Estimates for ideal, clean interfaces

{"formula": "P-6m2 LiPd(10-11) on P6/mmm YCo5(10-10)", "xc": "ML-predicted r2SCAN+rVV10", "ideal work of separation [J/m2]": 2.9}
{"formula": "film of cubic PtAl(100) on CaCu5-type YCo5(10-10)", "xc": "ML-predicted r2SCAN+rVV10", "ideal work of separation [J/m2]": 3.2}
{"formula": "Cu(111) on BaSO4(100) (baryte structure)", "xc": "ML-predicted r2SCAN+rVV10", "remark": "this method failed a lab check: a work of adhesion's change between two substrates", "ideal work of separation [J/m2]": 0.5}
{"formula": "film of rhombohedral Ti8C5(01-12) on tetragonal tungsten monoboride (001)", "xc": "ML-predicted r2SCAN+rVV10", "ideal work of separation [J/m2]": 4.6}
{"formula": "R-3m GaGeTe(0001) on Fd-3m C(110)", "xc": "ML-predicted r2SCAN+rVV10", "ideal work of separation [J/m2]": 0.7}
{"formula": "film of cubic SrTl(110) on cubic cadmium sulfide (100)", "xc": "ML-predicted r2SCAN+rVV10", "remark": "this method failed a lab check: work of separation", "ideal work of separation [J/m2]": 1.3}
{"formula": "film of B1 potassium iodide (100) on tetragonal Sr4As2O(001)", "xc": "ML-predicted r2SCAN+rVV10", "ideal work of separation [J/m2]": 0.6}
{"formula": "film of hexagonal Ti2InN(0001) on orthorhombic zirconium pentatelluride (010)", "xc": "ML-predicted r2SCAN+rVV10", "ideal work of separation [J/m2]": 2.2}
{"formula": "film of L12 ThRh3(110) on CsCl-type LiTl(110)", "xc": "ML-predicted r2SCAN+rVV10", "ideal work of separation [J/m2]": 2.7}
{"formula": "film of hexagonal Pt2Si3(10-10) on PbFCl-type neodymium oxychloride (001)", "xc": "ML-predicted r2SCAN+rVV10", "remark": "this method failed a lab check: work of separation", "ideal work of separation [J/m2]": 0.4}
{"formula": "film of orthorhombic dicobalt silicide (101) on tetragonal dititanium nitride (110)", "xc": "ML-predicted r2SCAN+rVV10", "ideal work of separation [J/m2]": 5.2}
{"formula": "film of B20 PdGa(100) on α-AlAsO4(01-12)", "xc": "ML-predicted r2SCAN+rVV10", "remark": "this method failed a lab check: work of separation", "ideal work of separation [J/m2]": 1.3}
{"formula": "P63/mmc Hf(10-11) on F-43m InP(110)", "xc": "ML-predicted r2SCAN+rVV10", "remark": "this method failed a lab check: work of separation", "ideal work of separation [J/m2]": 2.7}
{"formula": "film of hexagonal LaGa2(0001) on rhombohedral KNdS2(0001)", "xc": "ML-predicted r2SCAN+rVV10", "remark": "this method failed a lab check: work of separation", "ideal work of separation [J/m2]": 0.7}
{"formula": "film of hexagonal molybdenum monocarbide (11-20) on cubic lithium chloride (100)", "xc": "ML-predicted r2SCAN+rVV10", "remark": "this method failed a lab check: work of separation", "ideal work of separation [J/m2]": 0.5}
{"formula": "Fm-3m Cu(100) on I41/a CaZnF4(001)", "xc": "ML-predicted r2SCAN+rVV10", "remark": "this method failed a lab check: work of separation", "ideal work of separation [J/m2]": 0.6}
{"formula": "film of C49 zirconium disilicide (010) on orthorhombic barium zinc fluoride (110)", "xc": "ML-predicted r2SCAN+rVV10", "remark": "this method failed a lab check: work of separation", "ideal work of separation [J/m2]": 1.7}
{"formula": "film of rock-salt lithium fluoride (100) on tetragonal zinc germanium arsenide (110)", "xc": "ML-predicted r2SCAN+rVV10", "ideal work of separation [J/m2]": 0.2}
{"formula": "film of cubic Laves phase YPt2(100) on hexagonal Ta4AlC3(0001)", "xc": "ML-predicted r2SCAN+rVV10", "ideal work of separation [J/m2]": 4.1}
{"formula": "P-43m Cu3TaTe4(110) on P63/mmc MoSe2(0001)", "xc": "ML-predicted r2SCAN+rVV10", "ideal work of separation [J/m2]": 0.3}
{"formula": "film of tetragonal tin(100) on monoclinic Nb6C5(110)", "xc": "ML-predicted r2SCAN+rVV10", "ideal work of separation [J/m2]": 2.2}
{"formula": "film of trigonal actinium oxide (0001) on cubic cesium hexafluorogermanate (111)", "xc": "ML-predicted r2SCAN+rVV10", "ideal work of separation [J/m2]": 0.5}
{"formula": "film of trigonal Ti3O(10-10) on α-B6O(0001)", "xc": "ML-predicted r2SCAN+rVV10", "remark": "this method failed a lab check: work of separation", "ideal work of separation [J/m2]": 3.7}
{"formula": "calcium(001) bonded to titanium carbide (110) (rock salt type)", "xc": "ML-predicted r2SCAN+rVV10", "remark": "this method has passed no lab check, and failed one on pairs that react", "ideal work of separation [J/m2]": 2.8}